Estimated by a model fitted to DFT

ML-predicted r²SCAN+rVV10 gives an orthorhombic ScGe2(010)/α-Ti3SiC2(0001) stack a work of separation (WoS) of 4.74 J m-2.
ML-predicted r²SCAN+rVV10 predicts that a tetragonal SrWO4(112)/rhombohedral BaSnF6(10-10) stack has a work of separation (WoS) of 0.66 J m-2.
ML-predicted r²SCAN+rVV10 predicts that an A15 Nb3Te(111)/cubic YH2(111) stack has a work of separation (WoS) of 2.06 J m-2.
ML-predicted r²SCAN+rVV10 predicts that a tetragonal MoO2(100)/tetragonal CuAl2(110) stack has a work of separation (WoS) of 2.46 J m-2.
ML-predicted r²SCAN+rVV10 predicts that P-3m1 PtTe2(0001) on Pm-3m CsPbF3(100) (remark: this method failed a lab check: work of separation) has a work of separation (WoS) of 0.32 J m-2.
ML-predicted r²SCAN+rVV10 gives a tetragonal ZnF2(110)/orthorhombic Ba2ZnAs2(010) stack a work of separation (WoS) of 0.86 J m-2.
ML-predicted r²SCAN+rVV10 predicts that the S-terminated Ti2SC(0001)–Ce(001) interface (remark: this method has passed no lab check, and failed one on pairs that react) has an interfacial cleavage energy of 3.21 J m-2.
ML-predicted r²SCAN+rVV10 predicts that a hexagonal Zr3Al3C5(0001)/rhombohedral RbTmO2(10-14) stack (remark: this method failed a lab check: work of separation) has a work of separation (WoS) of 1.52 J m-2.
ML-predicted r²SCAN+rVV10 gives a tetragonal CuAl2(101)/orthorhombic TcP3(100) stack (remark: this method failed a lab check: work of separation) a work of separation (WoS) of 2.02 J m-2.
ML-predicted r²SCAN+rVV10 gives a hexagonal Mg(0001)/monoclinic Sr2Ru3O10(100) stack a work of separation (WoS) of 3.9 J m-2.
ML-predicted r²SCAN+rVV10 gives a 1T'-MoTe2(001)/AlB2-type YbSi2(11-20) stack a work of separation (WoS) of 0.67 J m-2.
ML-predicted r²SCAN+rVV10 predicts that P4/mmm MnPd(110) on Fddd TiSi2(001) has a work of separation (WoS) of 3.31 J m-2.